tetragonal Ba2PdGa3Pt4 (No. 115)
functional: ML-r2SCAN
average sound velocity: 1.63 km s⁻¹

hexagonal BaTiAsP (No. 186)
functional: ML-r2SCAN
reflectance at a wavelength of 650 nm: 37.7 %